Surrogate-model predictions

At the ML-predicted r2SCAN+rVV10 level, Pn-3m SiC2N4(110) on Pn-3m Ag2O(110) shows an ideal work of separation (W_sep) of 0.5 J/m2. According to ML-predicted r2SCAN+rVV10, TiGa3 (112) (I4/mmm) on a NaMgF3 (010) (Pnma) substrate (remark: this method failed a lab check: work of separation) has an ideal work of separation (W_sep) of 0.8 J/m2. According to ML-predicted r2SCAN+rVV10, Fd-3m YNi2(100) on Pm-3m TbZn(100) has an ideal work of separation (W_sep) of 3.3 J/m2. According to ML-predicted r2SCAN+rVV10, MoO2 (100) (P4_2/mnm) on a TbAs (100) (Fm-3m) substrate has an ideal work of separation (W_sep) of 1.1 J/m2. At the ML-predicted r2SCAN+rVV10 level, TaSi2 (10-10) (P6_422) on a Ru (10-10) (P6_3/mmc) substrate shows an ideal work of separation (W_sep) of 4.8 J/m2. According to ML-predicted r2SCAN+rVV10, Pm-3m LaZn(110) on R-3m Sb2Te3(0001) (remark: this method failed a lab check: work of separation) has an ideal work of separation (W_sep) of 1.7 J/m2. According to ML-predicted r2SCAN+rVV10, B-terminated HfB2 (0001) with a Pd (111) overlayer (remark: this method has passed no lab check, and failed one on pairs that react) has a separation work of 4.6 J/m2. According to ML-predicted r2SCAN+rVV10, TaO2 (100) (P4_2/mnm) on a ThRh3 (111) (Pm-3m) substrate has an ideal work of separation (W_sep) of 2.3 J/m2. At the ML-predicted r2SCAN+rVV10 level, BaPd (111) (Cmcm) on a Nb2B3 (010) (Cmcm) substrate shows an ideal work of separation (W_sep) of 2.4 J/m2. According to ML-predicted r2SCAN+rVV10, Y6WO12 (10-11) (R-3) on a Se (10-10) (P3_121) substrate has an ideal work of separation (W_sep) of 0.8 J/m2. According to ML-predicted r2SCAN+rVV10, RuAl(110) on TiSi(001) (FeB structure) (remark: this method has passed no lab check, and failed one on pairs that react) has a separation work of 3.8 J/m2. At the ML-predicted r2SCAN+rVV10 level, Sc2C (01-11) (P-3m1) on a TmAu (100) (Pm-3m) substrate shows an ideal work of separation (W_sep) of 2.5 J/m2. At the ML-predicted r2SCAN+rVV10 level, YScO3 (100) (Pnma) on a Li2S (110) (Fm-3m) substrate shows an ideal work of separation (W_sep) of 1.2 J/m2. According to ML-predicted r2SCAN+rVV10, MgCl2 (0001) (P-3m1) on a KPrS2 (0001) (R-3m) substrate has an ideal work of separation (W_sep) of 0.2 J/m2. According to ML-predicted r2SCAN+rVV10, NbRu (110) (P4/mmm) on a MoP (10-10) (P-6m2) substrate has an ideal work of separation (W_sep) of 4.2 J/m2. According to ML-predicted r2SCAN+rVV10, Sc2C (10-10) (P-3m1) on a Zr2Si (001) (I4/mcm) substrate has an ideal work of separation (W_sep) of 2.4 J/m2. According to ML-predicted r2SCAN+rVV10, LaCuO2 (01-12) (R-3m) on an AgIn5Se8 (001) (P-42m) substrate has an ideal work of separation (W_sep) of 0.5 J/m2. According to ML-predicted r2SCAN+rVV10, P42/mnm CoF2(100) on P42/mnm MgF2(100) has an ideal work of separation (W_sep) of 1.7 J/m2. According to ML-predicted r2SCAN+rVV10, Ag (110) (Fm-3m) on a KBr (100) (Fm-3m) substrate (remark: this method failed a lab check: work of separation) has an ideal work of separation (W_sep) of 0.4 J/m2. At the ML-predicted r2SCAN+rVV10 level, NbN (100) (Fm-3m) on a Pt2Ge (10-11) (P-62m) substrate shows an ideal work of separation (W_sep) of 2.1 J/m2. At the ML-predicted r2SCAN+rVV10 level, RbErO2 (0001) (R-3m) on a LiNbO2 (0001) (P6_3/mmc) substrate shows an ideal work of separation (W_sep) of 0.7 J/m2. According to ML-predicted r2SCAN+rVV10, Ru5Si3 (010) (Pbam) on a TiIr3 (110) (Pm-3m) substrate has an ideal work of separation (W_sep) of 6.2 J/m2. According to ML-predicted r2SCAN+rVV10, Cu (111) (Fm-3m) on a Ca3VN3 (001) (Cmcm) substrate (remark: this method failed a lab check: work of separation) has an ideal work of separation (W_sep) of 1.9 J/m2. According to ML-predicted r2SCAN+rVV10, Pnma NiSi(001) on P21/c Pd7Se2(001) has an ideal work of separation (W_sep) of 3.4 J/m2.